crystal; space group; system; functional; remark; result
amorphous Ti38Hf32Al30 oxide; -; -; ML-r2SCAN with HSE06's shift; "a learned potential made the glass; this method failed a lab check"; predicted Tauc gap 4.26 eV
triclinic Ca2GaSb(BO3)4; P-1; -; ML-r2SCAN; -; hole effective mass 7.6 m_0
SiBiPdRhS4; P213; -; ML-r2SCAN+rVV10; -; bulk elastic modulus 93 GPa
(100) orthorhombic ZnO surface; Pbca; -; ML-r2SCAN; -; E_surf 0.95 J/m²
YTaO4; P2/c; -; ML-r2SCANh; -; electronic dielectric constant 4.12
monoclinic BaV2O6; C2/m; Ba–V exchange defect, charge: 0; ML-r2SCAN; -; close anti-site pair energy 4.86 eV
(-112) triclinic ordered GeTe0.875S0.125 surface; P-1; from the bulk band edges; ML-HSE06; -; IP 4.81 eV
film of Ag3Sb on BeTe(110); -; -; ML-r2SCAN with HSE06 band edges; this method failed a lab check; n-type barrier height 1.93 eV
trigonal CaCd2Sb2; P-3m1; -; ML-r2SCAN; -; formation energy -0.59 eV atom⁻¹
orthorhombic CsRbSr2F6; Amm2; -; ML-r2SCAN; -; effective mass of electrons 0.54 m_0
orthorhombic Li4BaN2; Immm; -; ML-r2SCAN; -; predicted band gap Eg 0.71 eV
(12-31) trigonal Cu6ZnAl3 surface; P3m1; -; ML-r2SCAN; -; E_surf 1.36 J/m²